## BeTa14O7F58 (space group C2/m)
ML-HSE results
predicted spin-orbit-corrected direct band-gap energy: 6.3 eV

## Mg3Al3TeIr3Se8 (space group I-42m)
ML-r²SCAN+rVV10 results
predicted spin-orbit-corrected direct band-gap energy: 0.9 eV

## Ba3USc2P6 (space group C2/m)
ML-HSE results
predicted spin-orbit-corrected direct band-gap energy: 1.2 eV

## C8H20CdClN4O2 (space group C2/c)
ML-r²SCAN+rVV10 results
predicted spin-orbit-corrected direct band-gap energy: 4.8 eV

## Tl3SbS4 (space group P6_3)
ML-r²SCAN results
predicted spin-orbit-corrected direct band-gap energy: 1.8 eV

## Al2SiS6 (space group C2/c)
ML-HSE results
predicted spin-orbit-corrected direct band-gap energy: 3.5 eV

## CaSr7Ba8Ge8 (space group P2_1)
ML-HSE results
predicted spin-orbit-corrected direct band-gap energy: 0.5 eV

## Ca5GeP2 (space group C2/c)
ML-r²SCAN+rVV10 results
predicted spin-orbit-corrected direct band-gap energy: 0.6 eV

## TiPaKO5 (space group C2/c)
ML-HSE results
predicted spin-orbit-corrected direct band-gap energy: 5.0 eV

## RePb2Ba3O9 (space group P-3m1)
ML-HSE results
predicted spin-orbit-corrected direct band-gap energy: 1.0 eV

## BiAsO5 (space group C2/m)
ML-HSE results
predicted spin-orbit-corrected direct band-gap energy: 2.5 eV

## Sn3BaS4 (space group Pm)
ML-r²SCAN+rVV10 results
predicted spin-orbit-corrected direct band-gap energy: 0.9 eV

## YCo2ScO6 (space group P31m)
ML-HSE results
predicted spin-orbit-corrected direct band-gap energy: 3.5 eV

## In2URb2O7 (space group C2/c)
ML-r²SCAN results
predicted spin-orbit-corrected direct band-gap energy: 1.9 eV

## Ag2TeO2S (space group Cmc2_1)
ML-HSE results
predicted spin-orbit-corrected direct band-gap energy: 2.9 eV

## TiMg2P2N6 (space group C2/m)
ML-r²SCAN results
predicted spin-orbit-corrected direct band-gap energy: 1.5 eV